Estimates for ideal, clean interfaces

Task: estimate the ML-predicted r2SCAN+rVV10 result for R-3m LiCoO2(10-14) on C2/m Al2O3(100).
Answer: separation work 2.54 J m⁻²

Task: estimate the ML-predicted r2SCAN+rVV10 result for tetragonal WSi2(001) on top of tetragonal ZrS(001).
Answer: separation work 1.61 J m⁻²

Task: estimate the ML-predicted r2SCAN+rVV10 result for TiAl(101) in contact with BaO-ended cubic perovskite-structured BaTiO3(001) (remark: this method failed a lab check: a work of adhesion's change between two substrates).
Answer: ideal work of separation (W_sep) 0.63 J m⁻²

Q: What does ML-predicted r2SCAN+rVV10 give for Pnma CoB(001) on Pm-3m Sr3SnO(100)?
A: The separation work is 2.37 J m⁻².

Task: estimate the ML-predicted r2SCAN+rVV10 result for Pb(001) in contact with B-ended aluminium diboride-structured HfB2(0001) (remark: this method has passed no lab check, and failed one on pairs that react).
Answer: ideal work of separation (W_sep) 2.02 J m⁻²

Q: What does ML-predicted r2SCAN+rVV10 give for orthorhombic V3B4(001) on top of cubic Ag(100)?
A: The separation work is 3.63 J m⁻².

Q: What does ML-predicted r2SCAN+rVV10 give for cubic Nb3Sn(100) on top of hexagonal Ta2AlC(0001)?
A: The separation work is 4.47 J m⁻².

Q: What does ML-predicted r2SCAN+rVV10 give for I4/mcm W5Si3(110) on Pm-3m TmAu(110)?
A: The separation work is 3.02 J m⁻².

Q: What does ML-predicted r2SCAN+rVV10 give for orthorhombic ScGe(010) on top of orthorhombic IrGe(001)?
A: The separation work is 2.5 J m⁻².

Q: What does ML-predicted r2SCAN+rVV10 give for Im-3m Fe(110) on Cmc21 Zn2PN3(100) (remark: this method failed a lab check: work of separation)?
A: The separation work is 1.85 J m⁻².

Task: estimate the ML-predicted r2SCAN+rVV10 result for Pm-3m ZrRu(100) on I4/mcm Ir3Si(001).
Answer: separation work 5.51 J m⁻²

Task: estimate the ML-predicted r2SCAN+rVV10 result for cubic Na(110) on top of rhombohedral KPrS2(10-14) (remark: this method failed a lab check: work of separation).
Answer: separation work 0.35 J m⁻²

Q: What does ML-predicted r2SCAN+rVV10 give for Fm-3m TiN(100) on Pm-3n Nb3Te(110)?
A: The separation work is 2.93 J m⁻².

Q: What does ML-predicted r2SCAN+rVV10 give for hexagonal Zr(0001) on top of tetragonal ScVO4(110) (remark: this method failed a lab check: work of separation)?
A: The separation work is 3.03 J m⁻².

Task: estimate the ML-predicted r2SCAN+rVV10 result for cubic PtSn2(111) on top of cubic GaAs(110) (remark: this method failed a lab check: work of separation).
Answer: separation work 0.71 J m⁻²

Q: What does ML-predicted r2SCAN+rVV10 give for orthorhombic SrRuO3(010) on top of cubic NiSi2(110)?
A: The separation work is 2.51 J m⁻².

Q: What does ML-predicted r2SCAN+rVV10 give for Au(001) in contact with MnP-structured PtSi(210) (remark: this method has passed no lab check, and failed one on pairs that react)?
A: The ideal work of separation (W_sep) is 2.34 J m⁻².

Q: What does ML-predicted r2SCAN+rVV10 give for tetragonal V3S(110) on top of cubic Fe(100)?
A: The separation work is 3.61 J m⁻².

Q: What does ML-predicted r2SCAN+rVV10 give for La(111) in contact with ilmenite-structured MgTiO3(10−14) (remark: this method failed a lab check: a work of adhesion's change between two substrates)?
A: The ideal work of separation (W_sep) is 1.5 J m⁻².

Q: What does ML-predicted r2SCAN+rVV10 give for cubic Ta(110) on top of monoclinic CaGa4O7(100) (remark: this method failed a lab check: work of separation)?
A: The separation work is 2.95 J m⁻².

Q: What does ML-predicted r2SCAN+rVV10 give for cubic YbPd(110) on top of rhombohedral CuAlO2(01-12) (remark: this method failed a lab check: work of separation)?
A: The separation work is 1.36 J m⁻².

Q: What does ML-predicted r2SCAN+rVV10 give for I4/mcm Ni2B(110) on Pm-3m BaSnO3(110) (remark: this method failed a lab check: work of separation)?
A: The separation work is 2.31 J m⁻².

Task: estimate the ML-predicted r2SCAN+rVV10 result for orthorhombic Te2SO7(110) on top of orthorhombic BeAl2O4(100).
Answer: separation work 1.16 J m⁻²

Task: estimate the ML-predicted r2SCAN+rVV10 result for Pm-3m Ti3InN(100) on Pm-3m NiAl(111).
Answer: separation work 3.44 J m⁻²